Surrogate-model predictions for possibly hypothetical materials.

Q: What does ML-r²SCAN give for monoclinic KAcCuO3 (#12)?
A: The ΔH_f is -2.2 eV per atom.

Q: What does ML-r²SCAN give for orthorhombic Mg10Cu9Si2 (#42)?
A: The predicted band gap is 0.0 eV.

Q: What does ML-RPBE give for the (111) surface of W13Tc3 (Amm2)?
A: The RPBE ΔE_ads(*C) is 0.9 eV.

Q: What does ML-r2SCAN+U give for rhombohedral Cu20Fe2O13 (#166)?
A: The conduction-band effective mass is 3 mₑ.

Task: estimate the ML-r2SCAN+rVV10 result for hexagonal Ra3SbN (#194).
Answer: r2SCAN-BTE orientationally averaged lattice thermal conductivity at 300 K in the isotopically pure limit 1.2 W/(m K)

Q: What does ML-r2SCAN+rVV10 with HSE06 band edges give for a fluorine-site vacancy in monoclinic AsSeF (#11) (remark: further charges may be stable)?
A: The (-/0) thermodynamic transition level above the valence band edge is 1.7 eV.

Q: What does ML-r2SCAN+rVV10 give for bilayer AgBiP2Te6 (remark: this method failed a lab check)?
A: The separation energy per unit area is 0.30 J/m².

Q: What does ML-r²SCAN give for orthorhombic Mg6Al3Ga8Re5Te2 (#65)?
A: The plasma energy ħω_p is 2.1 eV.

Q: What does ML-r2SCAN with HSE06 band edges give for a Hf2Ni/c-BN(001) Schottky contact (remark: this method failed a lab check)?
A: The Schottky barrier to the conduction band is 3.3 eV.

Q: What does ML-r²SCAN give for Ir3Pt in contact with Al2O3 (remark: a learned potential made the glass; this method failed a lab check)?
A: The EWF is 5.2 eV.

Q: What does ML-r²SCAN give for a tetragonal Pd2Be2Zn(110) slab (#139)?
A: The H2O adsorption energy (r2SCAN) is -0.8 eV.

Q: What does ML-r2SCAN+rVV10 with HSE06 band edges give for monolayer SnSe on Au(100) (remark: this method failed a lab check)?
A: The Schottky barrier to the conduction band is 0.9 eV.

Task: estimate the ML-r²SCAN result for CrTiO2 (R-3m).
Answer: incompressibility 193 GPa

Q: What does ML-r²SCAN give for tetragonal Sr2MgCu4Al3 (#115)?
A: The plasma energy ħω_p is 5.0 eV.

Q: What does ML-r2SCAN+rVV10 with HSE06 band edges give for the cubic KH(100)/orthorhombic LaGaO3(001) interface, coincidence cell 2?
A: The valence band offset ΔE_v (positive if lower in LaGaO3) is 1.4 eV.

Q: What does ML-r²SCAN give for a-Ge0.48Ta0.43Al0.09OxNy (N/(N+O) = 0.31) (remark: a learned potential made the glass)?
A: The per-atom formation energy is -2.0 eV per atom.